According to ML-r2SCAN, quasi-harmonic to first order, cubic Zr$_{4}$Bi$_{3}$ (space group I$\bar{4}$3d, cubic) has a mean linear thermal expansion coefficient at room temperature from r2SCAN of 11 ×10⁻⁶ K⁻¹.

At the ML-r2SCAN level, orthorhombic ScZr$_{2}$Fe (space group Immm, orthorhombic) shows an ω$_{p}$ of 3.6 eV.

According to ML-r2SCAN+rVV10, amorphous Sn45Zr30In25 oxide (remark: a learned potential made the glass) has a gravimetric density of 6.3 g/cm^3.

At the ML-r2SCAN level, a dilute Si solute in Au (space group P4132) shows an impurity solution energy relative to its pure element of 0.8 eV.

According to ML-r2SCAN, monoclinic BaRh$_{4}$S$_{8}$ (space group C2/m, monoclinic) has a hole effective mass of 1.9 m_0.

According to ML-HSE06, on the structure from r2SCAN, hexagonal Rb$_{8}$In$_{4}$W$_{2}$S$_{13}$ (space group P6/mcc, hexagonal) has an electronic contribution to the relative permittivity at the HSE06 level of 4.2.

At the ML-r2SCAN+rVV10 level, manganese aluminum (201) deposited on zinc selenide (110) (remark: this method failed a lab check) shows an ideal work of separation of 1.2 J/m2.

According to ML-r2SCAN, amorphous boron-tellurium-selenium-sulfur (30 at.% B, 22 at.% Te, 34 at.% Se and 14 at.% S) (remark: a learned potential made the glass) has an ε$_{s}$ of 10.

At the ML-r2SCAN+rVV10 level, R-3 CrGeTe3(0001) on I4/mcm CuAl2(211), fit 3 (remark: this method failed a lab check) shows an ideal work of separation of 0.7 J/m2.

At the ML-r2SCAN+rVV10 level, the nickel(100)/single-layer platinum ditelluride junction shows an unrelaxed work of adhesion of 1.9 J/m2.

At the ML-r2SCAN on a learned potential's paths level, Si migration by the vacancy mechanism in CaMgSi2P4 (space group I-4) (charge: 3, path: the easiest) shows a migration energy of 0.9 eV.

According to ML-r2SCAN+rVV10, SrAl2Te4 (space group P2/m) has a hole effective mass of 0.6 m_0.

According to ML-HSE06, rhombohedral NiCl$_{3}$ (nickel trichloride) (space group R$\bar{3}$, rhombohedral) has an estimated band gap E$_{g}$ of 1.0 eV.

At the ML-r2SCAN level, Y6MoS12 (space group R-3) (at 300 K) shows an isotopically pure lattice thermal conductivity of 1.7 W m-1 K-1.

At the ML-r2SCAN level, a monoclinic Pd$_{3}$Sn(001) slab (space group C2/m, monoclinic) shows a work function of 4.6 eV.

According to ML-r2SCAN, an orthorhombic Hf$_{2}$TaO$_{2}$N$_{3}$(110) slab (space group Cmcm, orthorhombic) has a surface energy per unit area of 1.2 J/m2.